Estimates for ideal, clean interfaces

According to ML-estimated r2SCAN+rVV10, orthorhombic MoO₃ (100) with an orthorhombic Ag₂BaSnS₄ (100) overlayer has an ideal work of separation (W_sep) of 0.31 J m⁻². At the ML-estimated r2SCAN+rVV10 level, C2/m Nb6C5(11-1) on Pnma SrY2O4(100) (remark: this method failed a lab check: work of separation) shows an ideal work of separation (W_sep) of 1.06 J m⁻².